Estimated by a model fitted to DFT

When a nearest-neighbor pair of S on the O site and a B_Zr substitution in HfZrO4 [Pc] (an ordered alloy) is calculated with ML-estimated HSE06, the neutral binding energy is 2.69 eV.
When a complex of gallium in place of one oxygen atom and interstitial manganese in α-SnO [P4/nmm] is calculated with estimated HSE06, the complex binding energy, Ga_O(-1) + Mn_i(+1) → Ga_O–Mn_i(0) is 1.04 eV.
We ran estimated HSE06 on B on Hf's site next to interstitial Cu in monoclinic HfO2 [P21/c] (remark: shallow levels aren't counted) and found that its transition level below conduction band (-2/-3) is 0.1 eV.
When a complex of substitutional Ba on the Al site and one In atom in place of a host Al atom at nearest-neighbour separation in θ-Al2O3 [C2/m] is calculated with ML-HSE06 (remark: shallow levels aren't counted), the energy of the +1/0 transition above the valence band top is 1.11 eV.
We ran estimated HSE06 on interstitial Cu beside Mn on the Ga site in wurtzite GaN and found that its binding energy when E_F lies at the valence band's top is -0.65 eV.
We ran ML-HSE06 on interstitial Li beside substitutional Zn on the W sublattice in bulk 2H-WS2 and found that its pair binding energy for a Fermi level at the valence band's top is 0.46 eV.
When Ag on C's site next to vanadium (V, which isn't a vacancy) on Si's site in 4H-SiC [P63mc] is calculated with surrogate HSE06, the binding energy (positive if they attract) (Fermi level at the valence band's top) is 0.66 eV.
When silver in place of one germanium atom paired with a Cl_Ge substitution in germanium is calculated with estimated HSE06 (remark: shallow levels aren't counted), the +1/0 level, VBM-referenced is 0.43 eV.
We ran ML-estimated HSE06 on Cl on the O sublattice adjacent to Zr occupying one In site in bixbyite In2O3 [Ia-3] and found that its defect-pair binding energy for Cl_O(+1) + Zr_In(+1) → Cl_O–Zr_In(+2) is -0.59 eV.
We ran ML-estimated r2SCAN on Au-site Re with an adjacent Au vacancy in fcc Au and found that its activation energy for migration is 1.4 eV.
We ran estimated HSE06 on the C-on-La substitution with substitutional N on the O site as its nearest neighbour in hexagonal La2O3 and found that its pair binding energy at total charge -2 is 1.07 eV.
We ran ML-HSE06 on a nearest-neighbor pair of a Li interstitial and Pd substituting for Si in silicon (remark: shallow levels aren't counted) and found that its transition level above valence band (+1/0) is 0.49 eV.
We ran ML-predicted HSE06 on the complex formed by interstitial vanadium and a barium atom occupying a tungsten lattice site in 2H-WSe2 and found that its E_bind for Fermi energy at mid-gap (energy cost of separating the pair) is 1.69 eV.
We ran ML-predicted HSE06 on the S_N substitutional defect next to substitutional As on the N site in wurtzite AlN [P63mc] and found that its binding energy for all-neutral constituents is 0.08 eV.
When Ag on the C site paired with S replacing a C atom in C [Fd-3m] is calculated with ML-estimated HSE06 (remark: shallow levels aren't counted), the transition level above valence band (0/-1) is 2.86 eV.
We ran surrogate HSE06 on carbon at a titanium site next to magnesium at a titanium site in anatase TiO2 and found that its pair binding energy at total charge -2 is 0.41 eV.
We ran surrogate HSE06 on the 1NN complex of a vacancy on the O sublattice with Mn substituting for Zn in wurtzite ZnO and found that its binding energy of the neutral pair is 0.09 eV.
When Mg on Si's site next to Te on O's site in low quartz (SiO2) is calculated with ML-estimated HSE06 (remark: shallow levels aren't counted), the energy of the +2/+1 transition above the valence band top is 1.71 eV.
When a nearest-neighbor pair of Ga replacing a P atom and Cd at an In site in zinc-blende InP is calculated with ML-HSE06 (remark: shallow levels aren't counted), the thermodynamic charge transition level (-1/-2) from the valence band is 1.26 eV.
We ran ML-predicted r2SCAN on interstitial Al diffusion in ZrO2 [P21/c] (monoclinic, charge +3) and found that its migration barrier is 2.21 eV.
We ran surrogate HSE06 on one C atom in place of a host Be atom next to the Na_i defect in wurtzite BeO [P63mc] (remark: shallow levels aren't counted) and found that its +1/-1 ionization level above the VBM is 6.3 eV.
We ran ML-estimated HSE06 on a nearest-neighbor pair of an Y_Ga substitution and O on the As site in zinc-blende GaAs (remark: shallow levels aren't counted) and found that its E(+1/-1) − E_VBM is 0.89 eV.
When interstitial Ti atoms [+2] in BAs [F-43m] (zinc-blende) is calculated with ML-r2SCAN, the migration barrier is 2.54 eV.
When a vacancy of Zn next to interstitial Ni in zinc-blende ZnS [F-43m] is calculated with ML-estimated HSE06, the complex binding energy with E_F at the valence band's top is 1.11 eV.
We ran estimated HSE06 on one Be atom in place of a host B atom immediately neighbouring a single F interstitial in cubic BN (remark: shallow levels aren't counted) and found that its transition level above valence band (-1/-2) is 2.47 eV.
We ran ML-predicted HSE06 on the Ti_Mg-Zr_Mg pair in rock-salt MgO and found that its binding energy (positive if they attract) (Fermi level at the valence band's top) is -1.67 eV.
When As_i carrying total charge +3 in rhombohedral YOF is calculated with ML-estimated HSE06, the diffusion barrier is 1.84 eV.
When mobile interstitial Mn with charge +1 in GeO2 [P3121] (α-quartz) is calculated with estimated r2SCAN, the kinetic barrier to long-range diffusion is 0.31 eV.
We ran ML-predicted HSE06 on Na on Si's site next to S on N's site in β-Si3N4 (remark: shallow levels aren't counted) and found that its thermodynamic +2/+1 level above the valence band is 0.06 eV.
We ran surrogate HSE06 on an extra Na atom between lattice sites in the first coordination shell of one Al atom in place of a host Ga atom in In0.5Ga0.5As, with In and Ga in alternate (001) planes (the real alloy is mostly random) and found that its energy gain upon Al_Ga(0) + Na_i(+1) → Al_Ga–Na_i(+1) is -0.04 eV.
When Nb on Ga's site next to interstitial H in zinc-blende GaSb [F-43m] is calculated with surrogate HSE06, the binding energy evaluated at the conduction band's bottom is 0.25 eV.
We ran ML-HSE06 on the Mg-on-Ti substitution in the first coordination shell of an interstitial Co atom in antiferrodistortive SrTiO3 and found that its complex binding energy for total charge +3 is 0.47 eV.